hexagonal Fe5Nb2Zr (P6_3mc) was studied in ML-r²SCAN, where its plasma frequency ωp equals 2.3 eV.
Within ML-r2SCAN+D3, glassy As41Ga21Te38 (remark: a learned potential made the glass) is found to have an E_form of -0.1 eV per atom.
Within ML-r2SCAN+rVV10, tetragonal Mo2VZr2 (I4/mmm) is found to have an estimated E_gap of 0.0 eV.
Rh(111) on RuSi(110) (caesium chloride structure) was studied in ML-r2SCAN+rVV10 (remark: this method failed a lab check), where its interfacial work of separation equals 4.7 J m⁻².
orthorhombic AgScMg2SeS3 (Pbca) was studied in ML-r2SCAN and r2SCAN+rVV10, where its total (electronic + ionic) dielectric constant equals 14.
Within ML-r2SCAN+D4, the orthorhombic HgN2O6(100) surface (Ccce) is found to have an ionization potential of 7.9 eV.
Within ML-HSE06, KLi3SiS4 (P-1) is found to have an estimated E_gap of 4.6 eV.
Within ML-r²SCAN, Sc2TlB3 (P-3m1) is found to have a plasma frequency ωp of 4.3 eV.
Within ML-r²SCAN, monoclinic Zn8Mg3Sc (Pm) is found to have an estimated E_gap of 0.0 eV.
the rhombohedral Bi2Mo3(0001) surface (R-3m) was studied in ML-r2SCAN+rVV10, where its workfunction equals 4.1 eV.
amorphous Si61Sb10Se29 was studied in ML-r2SCAN+D3 (remark: a learned potential made the glass), where its estimated bandgap without tail states equals 1.5 eV.
amorphous Ge12Ba50Se38 was studied in ML-r²SCAN (remark: a learned potential made the glass), where its static dielectric constant equals 18.
Within ML-r²SCAN, an ErSb contact on In2AsP (110) is found to have an interface energy E_int of 0.0 J m⁻².
Within ML-r²SCAN, PrPt5 (P6/mmm) is found to have a formation energy of -0.8 eV per atom.
Within ML-r²SCAN, orthorhombic potassium perchlorate is found to have a total (electronic + ionic) dielectric constant of 5.6.
hexagonal Pt3Ca7 (P6_3mc) was studied in ML-r²SCAN, where its bulk modulus B equals 38 GPa.
Within ML-r²SCAN, the tetragonal Ga2Fe(101) surface (I4/mmm) is found to have a workfunction of 4.4 eV.
triclinic Cu4Ca6Si2Te3O23 (P1) was studied in ML-r²SCAN, where its hole effective mass equals 11 m0.
Within ML-HSE06, cubic Ta2SiO4 (Fd-3m) is found to have an estimated E_gap of 0.2 eV.
PdIn2SiSe6 (P1) was studied in ML-r2SCAN+rVV10 (remark: without LO-TO splitting), where its highest-frequency Γ mode without LO–TO splitting equals 452 cm^-1.
Within ML-r²SCAN, tetragonal Al4Pd2Ni13Ta (P4/mmm) is found to have a bulk modulus B of 205 GPa.
Within ML-r2SCAN with HSE06 band edges, the Mo vacancy in triclinic Sr2TiTeMo2O12 (P-1) (remark: further charges may be stable) is found to have a (0/-) CTL above the VBM of 1.7 eV.
monoclinic ZrSe2S (P2_1/m) was studied in ML-r2SCAN+rVV10, where its r2SCAN-BTE orientationally averaged lattice thermal conductivity at 300 K in the isotopically pure limit equals 4 W/m-K.
Within ML-r²SCAN, glassy As45Se39Te16 (remark: a learned potential made the glass) is found to have a static dielectric constant of 15.